Estimated by a model fitted to DFT

1. 4H-SiC, one Cl atom in an interstitial position in the first coordination shell of a single C interstitial: ML-estimated HSE06 charge-conserving binding energy for C_i(-1) + Cl_i(+1) → C_i–Cl_i(0) 2.48 eV
2. HfO2 (space group Pca21), complex of Nb replacing a Hf atom and the Hf vacancy: ML-HSE06 defect-pair binding energy for Nb_Hf(0) + v_Hf(-4) → Nb_Hf–v_Hf(-4) 0.33 eV
3. β-Ga2O3, Cd_Ga-Mn_i pair: ML-HSE06 binding energy (positive if they attract) (Cd_Ga(-1) + Mn_i(0) → Cd_Ga–Mn_i(-1)) 0.26 eV
4. silicon, Cu on Si's site next to interstitial Si: ML-predicted HSE06 complex binding energy with E_F at mid-gap 3.77 eV
5. hafnon, HfSiO4, nearest-neighbor pair of Y in place of one Si atom and a C atom occupying an O site: estimated HSE06 energy lowering upon pairing, C_O(+4) + Y_Si(-1) → C_O–Y_Si(+3) 3.6 eV
6. rutile SnO2 (space group P42/mnm), vacancy on the O site beside Lu on the Sn site: ML-predicted HSE06 reaction energy gain for Lu_Sn(-1) + v_O(+2) → Lu_Sn–v_O(+1) 1.18 eV